Estimated by a model fitted to DFT

1. film of WB(112) on MgPd(100): surrogate r2SCAN+rVV10 work of separation 3.72 J/m²
2. film of Pd13Te3(111) on CuPN2(100): surrogate r2SCAN+rVV10 (remark: this method failed a lab check: work of separation) work of separation 2.82 J/m²
3. film of Rh(100) on YbSi2(11-21): surrogate r2SCAN+rVV10 work of separation 4.7 J/m²
4. film of TiGe2(010) on TaP(101): surrogate r2SCAN+rVV10 work of separation 2.61 J/m²
5. Pm-3m CoGa(111) on P63/mmc InSe(0001): surrogate r2SCAN+rVV10 (remark: this method failed a lab check: work of separation) work of separation 1.48 J/m²
6. Pm-3m FeNi3(100) on Pa-3 FeS2(100): surrogate r2SCAN+rVV10 (remark: this method failed a lab check: work of separation) work of separation 2.69 J/m²
7. Pt(111) on Ru-ended RuSi(111) (caesium chloride structure): surrogate r2SCAN+rVV10 (remark: this method has passed no lab check, and failed one on pairs that react) work of separation 3.78 J/m²
8. P63/mmc Nb2AlC(0001) on R-3m Ba3V2O8(0001): surrogate r2SCAN+rVV10 (remark: this method failed a lab check: work of separation) work of separation 0.38 J/m²
9. film of KCl(100) on SrTe(100): surrogate r2SCAN+rVV10 work of separation 0.25 J/m²
10. film of Ca4Sb2O(001) on Te(10-10): surrogate r2SCAN+rVV10 work of separation 0.61 J/m²
11. P63/mmc Hf3Al3C5(0001) on P-4m2 AlInP2(100) [zincblende (110)]: surrogate r2SCAN+rVV10 (remark: this method failed a lab check: work of separation) work of separation 2.17 J/m²
12. film of TiTc(100) on Ti5Se4(110): surrogate r2SCAN+rVV10 work of separation 2.46 J/m²
13. Fd-3m HfMo2(110) on I-43d Th3P4(110): surrogate r2SCAN+rVV10 (remark: this method failed a lab check: work of separation) work of separation 3.55 J/m²
14. Os(0001)–Sr-terminated SrSnO3(010) interface: surrogate r2SCAN+rVV10 (remark: this method failed a lab check: a work of adhesion's change between two substrates) work of separation 0.89 J/m²
15. Cd(0001) on MgB2(10−11) (aluminium diboride structure): surrogate r2SCAN+rVV10 (remark: this method has passed no lab check, and failed one on pairs that react) work of separation 1.22 J/m²
16. Pd(111)–BeAl2O4(101) interface: surrogate r2SCAN+rVV10 (remark: this method failed a lab check: a work of adhesion's change between two substrates) work of separation 1.38 J/m²